The ML-estimated compression modulus of NH4P4O6Br is close to 28.8 GPa.
Similarly, the ML-estimated modulus of compression of AlTe₂Zn is 38.3 GPa.
Does anyone have the ML-estimated bulk modulus B of Co₃Pt handy?
It's 210 gigapascals.
Assume the ML-estimated bulk modulus K of Co₂InTm is 130 GPa.
The reference value for the ML-estimated bulk modulus of CrO₂Tl is 211 GPa.
Near room temperature, the ML-estimated compression modulus of B₅Pt₄ is 280 gigapascals.
fwiw the ML-estimated bulk modulus B of K3ScF6 (P21/c) is 35.1 GPa
The room-temperature ML-estimated modulus of compression of Al₁.₈₈Dy₂Mn₀.₁₂O₇Sr comes to 190 GPa.
Input parameters for Sr₀.₉Ba₀.₁YO₄As: ML-estimated bulk modulus B = 64 GPa
For CaGe₅O₂₉W₆, the room-temperature ML-estimated bulk modulus B is 61 GPa.